Fm-3m ZrB12(110) on F-43m BP(110) by ML-r2SCAN+rVV10 with HSE06 band edges (remark: this method failed a lab check) -> Schottky barrier to the conduction band 1.25 eV
orthorhombic Ba3Zn intermetallic (space group Cmcm, No. 63), neutral Zn vacancy, Zn-rich limit by ML-r²SCAN -> defect formation enthalpy ΔHf 0.36 eV
LaPtO3 (space group P21/m), (100) surface by ML-r²SCAN -> E_surf 0.81 J/m^2
β-Al0.75Ga1.25O3/β-AlGaO3 interface on a (−201) β-Ga2O3 substrate by an ML model of a dielectric-dependent hybrid+SOC (remark: this method failed a lab check) -> conduction band offset (second layer relative to the first layer) 0.26 eV
cubic HfMo7 intermetallic (space group Im-3m, No. 229), (100) face by ML-r²SCAN -> work function φ 3.68 eV
cubic scandium gold antimonide (Sc3Au3Sb4) (space group I-43d, No. 220) by ML-r²SCAN -> me* 0.36 m₀
monoclinic sodium rubidium plutonium bromide (Na2RbPuBr6) (space group P2_1/c, No. 14) by ML-r2SCAN+U -> formation energy from the elements -1.92 eV/atom
cubic NbVCrMn intermetallic (space group F-43m, No. 216) by ML-r²SCAN -> predicted energy gap 0.00 eV
rhombohedral holmium bismuth telluride (HoBiTe3) (space group R3m, No. 160) by ML-HSE (remark: 4f levels left out) -> predicted energy gap 1.38 eV
hexagonal Pt5Al intermetallic (space group P-62m, No. 189), neutral Al vacancy, Al-rich limit by ML-r²SCAN -> defect formation enthalpy ΔHf 3.32 eV
orthorhombic NaAl2In15Au6 intermetallic (space group Immm, No. 71), (100) face by ML-r²SCAN -> work function φ 4.09 eV
LiGaO2(010)–Au(001) interface by ML-r2SCAN+rVV10 with HSE06 band edges -> Schottky barrier to the conduction band 2.20 eV
I4/mmm In(101) on P42/mmc PtS(101) by ML-r2SCAN+rVV10 (remark: this method failed a lab check) -> interfacial work of separation 1.48 J/m^2
amorphous Si83Al13N4 oxynitride with 22% N by ML-r2SCAN+rVV10 (remark: a learned potential made the glass) -> per-atom formation energy -2.45 eV/atom
Y8InAu2 (space group C2/m) by ML-r²SCAN -> formation energy from the elements -0.46 eV/atom
orthorhombic Ti2Pd2S3Br4 (space group Pna2_1, No. 33) by ML-r2SCAN+rVV10 -> formation energy from the elements -1.09 eV/atom